Machine-learning estimates for real and hypothetical materials (not calculations)

With ML-r²SCAN, we obtain for the Au4GeZn5 (02-1) surface (space group P-1) a work function Φ of 4.60 eV.